Ni2RhZn in R-3m
functional: ML-r2SCAN
plasma frequency: 5.25 eV

ScHfCu2Ir4 in Amm2
functional: ML-r2SCAN
plasma frequency: 3.89 eV

Mg3Sc4Ga6Ni2O14 in P4/nmm
functional: ML-r2SCAN
plasma frequency: 2.67 eV

Mg2Sc6MnVN10 in Imma
functional: ML-r2SCAN
plasma frequency: 1.85 eV

Sr24ZnGe6Sb2Rh3 in P3
functional: ML-r2SCAN+rVV10
plasma frequency: 0.99 eV

NiMn2O6 in P-4m2
functional: ML-r2SCAN+U
plasma frequency: 1.44 eV

Sc5Pt2Bi in I4/mcm
functional: ML-r2SCAN
plasma frequency: 1.89 eV

Pd6Ga2Sb in P-62m
functional: ML-r2SCAN
plasma frequency: 4.92 eV